Neural-network predictions for known or invented materials (not simulated directly)

[ML-r2SCAN] amorphous Fe57Si18B25 (at.%) (remark: a learned potential made the glass): mean bond length = 2.415 Å
[ML-r2SCAN+rVV10] Al1 Sc2 Si1 (#38): rms Fermi velocity = 3.79 ×10⁵ m/s
[ML-r2SCAN] Ir8 La3 Mg1 (#160): resistivity times mean free path along best axis = 20.5 ×10⁻¹⁶ Ω m²
[ML-r2SCAN] Mn2 Pb2 Yb1 (#139): log moment slope with log volume = 0.28